Rough figures, taken from calculations and perturbed at random

When substitutional Ga on the Ti site adjacent to a vacancy on the O sublattice (Ga_Ti–V_O) in rutile titanium dioxide [P4₂/mnm, #136] is calculated with approximate HSE06 (remark: sensitive to the host's soft mode), the pairing energy (Ga_Ti¹⁻ + V_O²⁺ -> (Ga_Ti-V_O)¹⁺, energy released on pairing) is 0.66 eV.
We ran approximate HSE06 on substitutional Ca on the Al site adjacent to substitutional Ca on the Al site (Ca_Al–Ca_Al) in wurtzite aluminum nitride [P6₃mc, #186] and found that its pairing energy (Ca_Al⁰ + Ca_Al⁰ -> (Ca_Al-Ca_Al)⁰, energy released on pairing) is 0.27 eV.
We ran approximate HSE06 on substitutional Ca on the Ga site adjacent to substitutional Li on the Ga site (Ca_Ga–Li_Ga) in wurtzite gallium nitride (remark: the host may rearrange around Ca_Ga–Li_Ga(+1)) and found that its pairing energy (Ca_Ga⁰ + Li_Ga¹⁺ -> (Ca_Ga-Li_Ga)¹⁺, energy released on pairing) is 1.82 eV.
We ran approximate HSE06 on substitutional Ga on the In site adjacent to substitutional Ga on the In site (Ga_In–Ga_In) in bixbyite indium oxide [Ia3̄, #206] and found that its pairing energy (Ga_In⁰ + Ga_In⁰ -> (Ga_In-Ga_In)⁰, energy released on pairing) is -0.22 eV.
When substitutional N on the O site adjacent to substitutional Si on the Zr site (N_O–Si_Zr) in baddeleyite (zirconia) is calculated with approximate HSE06, the pairing energy (N_O¹⁻ + Si_Zr⁰ -> (N_O-Si_Zr)¹⁻, energy released on pairing) is 0.6 eV.
We ran approximate HSE06 on Ga on Al's site next to Mg on Al's site in alpha-Al2O3 [R-3c] (remark: some electrons of Ga_Al–Mg_Al(-3) may be the host's own) and found that its E(3−/1−) - E_VBM is 7.13 eV.
When substitutional Al on the Ga site adjacent to substitutional Li on the Zn site (Al_Ga–Li_Zn) in IGZO (InGaZnO₄) [P2/m, #10] (chemically ordered alloy) is calculated with approximate HSE06, the pairing energy (Fermi level at the valence band maximum, energy released on pairing) is -0.05 eV.
When Na on Ca's site next to O on F's site in CaF2 [Fm-3m] is calculated with approximate HSE06 (remark: the host may rearrange around O_F(+2)), the pairing energy (Na_Ca⁰ + O_F²⁺ -> (Na_Ca-O_F)²⁺, energy released on pairing) is 1.38 eV.
When substitutional N on the S site adjacent to a vacancy on the Mo sublattice (N_S–V_Mo) in 2H-molybdenum disulfide is calculated with approximate HSE06 (remark: N_S–v_Mo can rearrange into a lower defect), the pairing energy (neutral pair from neutral constituents, energy released on pairing) is 0.73 eV.
We ran approximate HSE06 on substitutional Al on the Hf site (Al_Hf) in baddeleyite-type hafnium oxide and found that its acceptor ionization energy (1−/0) is 0.87 eV.
We ran approximate r2SCAN on diffusion of the Sn_Ge-V_Ge complex in rutile germanium dioxide (4- charge state) and found that its ΔEm ([0 0 1] direction) is 2.98 eV.
We ran approximate HSE06 on Sb at a substitutional site adjacent to the N interstitial (Sb_Si–Nᵢ) in diamond cubic silicon and found that its pairing energy (Sb_Si¹⁺ + Nᵢ¹⁺ -> (Sb_Si-Nᵢ)²⁺, energy released on pairing) is 0.3 eV.
We ran approximate HSE06 on substitutional La on the Zr site adjacent to substitutional Y on the Zr site (La_Zr–Y_Zr) in HZO (HfZrO₄) [Pc, #7] (chemically ordered alloy) and found that its pairing energy (La_Zr¹⁻ + Y_Zr¹⁻ -> (La_Zr-Y_Zr)²⁻, energy released on pairing) is -0.01 eV.
When Al on La's site next to Si on La's site in hexagonal La2O3 [P-3m1] is calculated with approximate HSE06, the pairing energy (Fermi level in the middle of the gap, energy released on pairing) is -0.29 eV.
We ran approximate HSE06 on substitutional Fe on the Ga site adjacent to substitutional Hf on the Ga site (Fe_Ga–Hf_Ga) in monoclinic gallium oxide and found that its E(0/1+) - E_VBM is 3.17 eV.
We ran approximate HSE06 on Sb on Ge's site next to Sn on Ge's site in diamond-cubic Ge [Fd-3m] and found that its pairing energy (Fermi level at the conduction band minimum, energy released on pairing) is 0.15 eV.
When substitutional B on the Mg site adjacent to substitutional B on the Mg site (B_Mg–B_Mg) in rock-salt magnesium oxide is calculated with approximate HSE06, the E(0/2+) - E_VBM is 3.77 eV.
When substitutional Cd on the Ga site adjacent to substitutional Zn on the Ga site (Cd_Ga–Zn_Ga) in zinc-blende gallium phosphide [F4̄3m, #216] is calculated with approximate HSE06, the pairing energy (Cd_Ga¹⁻ + Zn_Ga¹⁻ -> (Cd_Ga-Zn_Ga)²⁻, energy released on pairing) is -0.3 eV.
We ran approximate HSE06 on interstitial Fe diffusion in orthorhombic yttrium fluoride (3+ charge state, unpaired electrons: 5) and found that its ΔEm ([0 1 0] direction) is 1.97 eV.
When a carbon divacancy (V_C–V_C) in 4H-silicon carbide is calculated with approximate HSE06, the pairing energy (V_C¹⁻ + V_C⁰ -> (V_C-V_C)¹⁻, energy released on pairing) is 2.3 eV.
We ran approximate HSE06 on substitutional Ga on the Sn site adjacent to substitutional In on the Sn site (Ga_Sn–In_Sn) in rutile tin dioxide [P4₂/mnm, #136] and found that its pairing energy (Ga_Sn⁰ + In_Sn¹⁻ -> (Ga_Sn-In_Sn)¹⁻, energy released on pairing) is 0.39 eV.
When substitutional Al on the Y site adjacent to a vacancy on the O sublattice (Al_Y–V_O) in cubic yttrium oxide is calculated with approximate HSE06, the pairing energy (Al_Y⁰ + V_O¹⁺ -> (Al_Y-V_O)¹⁺, energy released on pairing) is 0.49 eV.
We ran approximate HSE06 on substitutional Zr on the Si site adjacent to a vacancy on the O sublattice (Zr_Si–V_O) in alpha-quartz silica (remark: Zr_Si–v_O(+2) may not be converged) and found that its E_CBM - E(0/2+) is 4.87 eV.
When substitutional B on the Si site adjacent to substitutional Y on the Hf site (B_Si–Y_Hf) in hafnon (hafnium silicate) is calculated with approximate HSE06, the pairing energy (neutral pair from neutral constituents, energy released on pairing) is 1.27 eV.